A fitted model's guesses for materials that may not exist (not first-principles results).

aluminum phosphide–AlxGa1−xAs (x = 0.9375) heterointerface, (001) orientation, at the in-plane lattice constant of GaAs by ML-HSE06+SOC (remark: this method failed a lab check) → valence band offset (first layer relative to the second layer) -0.39 eV
KTa0.5Nb0.5O3/KSbO3 on SrTiO3(001) by an ML model of a dielectric-dependent hybrid+SOC (remark: this method failed a lab check) → valence band offset (first layer relative to the second layer) 0.23 eV
Lu3MgGa (space group Cmcm) by ML-r2SCAN → rigidity modulus 39.7 GPa
Ba2CoIr3O12 (space group C2/m), v_Co⁰, cobalt chemical potential at its upper limit by ML-r2SCAN+U → ΔEf 5.50 eV